praseodymium indium telluride Pr4In8Te7 in Pnma, no. 62 | ML-HSE06 hybrid DFT (remark: 4f levels left out) | predicted band gap 0.0 eV
Cs2GeSe3 (0 1 0) in Cmc21, no. 36, from the bulk band edges | ML-r2SCAN meta-GGA | ionization potential 4.1 eV
a-SiO2–Y2O3–B2O3–ZrO2 (63.7 mol% SiO2, 15.6 mol% Y2O3, 9.4 mol% B2O3, 11.2 mol% ZrO2) | ML-r²SCAN+rVV10 (remark: a learned potential made the glass) | Young's modulus 77 GPa
cobalt hafnium germanide Co2HfGe in P63/mmc, no. 194, (10-10) face | ML-r2SCAN meta-GGA | surface energy 2.1 J/m²
TiCa16Ge15O48 in P-1, no. 2, interstitial O diffusion, path: the easiest | ML-HSE06 on a learned potential's paths | migration barrier 0.8 eV
Si3Pt/a-HfO2 interface, interfacial oxygen 2 nm⁻² | ML-r2SCAN meta-GGA (remark: a learned potential made the glass) | unrelaxed work of separation 2.9 J/m²
La2Ag2GeS6 in I41md | ML-HSE06 hybrid DFT | electronic permittivity 6.1
a-La2O3-Al2O3 (molar ratio 94:6) | ML-r²SCAN with HSE06's shift (remark: a learned potential made the glass; this method failed a lab check) | predicted Tauc gap 4.9 eV
tantalum strontium fluoride TaSrF7 in P21/c, no. 14 | ML-r2SCAN meta-GGA | formation energy -3.8 eV per atom
intermetallic OsFe2 in Immm, no. 71 | ML-r2SCAN meta-GGA | shear modulus 106 GPa
ZrBa2SeS3 in Immm, no. 71 | ML-r²SCAN+rVV10 | hole mass 0.9 m_e
Cmcm HfTe5(010) grown on Pnma TiSi(001), coincidence cell 2 | ML-r²SCAN+rVV10 (remark: this method failed a lab check) | work of separation 0.8 J/m²
TaAg2SbO6 in R-3, no. 148 | ML-r2SCAN meta-GGA (remark: without LO-TO splitting) | highest zone-center phonon frequency 859 cm⁻¹
In0.25Ga0.75As0.375P0.625/In0.125Al0.125Ga0.75As0.8125Sb0.1875 (substrate: GaAs(001)) | ML-HSE06+SOC (remark: this method failed a lab check) | electron barrier from the first layer into the second -0.1 eV
Zn4Se3S in P-43m, no. 215 | ML-r2SCAN meta-GGA | mean lattice thermal conductivity with one isotope of each element at 300 K by the Boltzmann equation in r2SCAN 17 W/(m K)
intermetallic Zr5AlPb3 in P63/mcm, no. 193 | ML-r2SCAN meta-GGA | plasma frequency 2.6 eV